Task: estimate the ML-r²SCAN result for a-SiO2/(Y,Yb)Ox/a-HfO2 (Y:Yb = 75:25 in the interlayer) (remark: a learned potential made the glass; this method failed a lab check; the HfO2 is largely crystalline).
Answer: threshold voltage shift -0.365 V

Task: estimate the ML-r²SCAN with HSE06 band edges result for a Pt3Si contact on CdZnTe2(001) (remark: this method failed a lab check).
Answer: n-type Schottky barrier 0.79 eV

Task: estimate the ML model of a dielectric-dependent hybrid with spin–orbit coupling result for the NaSbO3–La0.5Bi0.5In0.5Y0.5O3 heterointerface grown on PrScO3(001) (remark: this method failed a lab check).
Answer: CBO (La0.5Bi0.5In0.5Y0.5O3 relative to NaSbO3) 2.67 eV

Task: estimate the ML-r²SCAN result for Pd6Mg2Te (#189).
Answer: formation energy per atom -0.46 eV/atom

Q: What does ML-r²SCAN give for the Ir_Fe–Fe_Ir double antisite in Ir7Sn3Fe8Mg7 (#74) (charge: 0)?
A: The close anti-site pair energy is 0.04 eV.

Q: What does ML-r²SCAN with HSE06's shift give for B0.35Al0.35Si0.3O1.65 glass (remark: a learned potential made the glass; this method failed a lab check)?
A: The predicted optical band gap (Tauc) is 6.90 eV.

Task: estimate the ML-HSE06 result for K2TlAgBr4 (Cmcm).
Answer: predicted VBM–CBM gap 4.06 eV

Task: estimate the ML-r²SCAN result for Lu3Nb in contact with amorphous Al2O3 (remark: a learned potential made the glass; this method failed a lab check).
Answer: WF_eff 3.39 eV